| Crystal | Theory | Remark | Change in threshold voltage [V] |
|---|---|---|---|
| amorphous SiO2/HfO2 with an oxide layer of S | ML-r2SCAN | a learned potential made the glass; this method failed a lab check; the HfO2 is largely crystalline | -0.776 |